Learned estimates of DFT results for known or invented materials (not simulated directly)

* YBi$_{3}$O$_{6}$ [R3c, rhombohedral]: ML-r2SCAN meta-GGA effective mass of holes 3.4 mₑ